ML estimates (not first-principles results):

[ML-r2SCAN meta-GGA] Ca2Nb4CuGa3 (P-4m2): interband imaginary permittivity ε″ at 0.75 eV = 38
[ML-r2SCAN meta-GGA] orthorhombic PtMnB2 (Amm2): magnetic polarization J = 0.00 T
[ML-r2SCAN meta-GGA] Ba2LaAg3 (P4/mmm): elastic constant C11 = 49 GPa
[ML-r²SCAN+rVV10] amorphous B30Ge30Nb25Ti15 oxide (remark: a learned potential made the glass): average cation coordination = 4.3
[ML-r2SCAN meta-GGA] tetragonal B2NP (P-4m2): phonon contribution to the Helmholtz free energy (T = 200 K) = 121 meV atom⁻¹
[ML-r²SCAN, of the electrons alone, at long wavelengths] tetragonal Sr2MoO5 (P4mm): n = 1.8
[ML-r2SCAN meta-GGA] monoclinic Ag2Al2Se3O (C2): largest piezoelectric energy harvesting (PEH) figure of merit = 2.5 GPa
[ML-r2SCAN meta-GGA] tetragonal Mg2Mn2In2Pt13 (P4/mmm): lowest plasmon frequency = 22 eV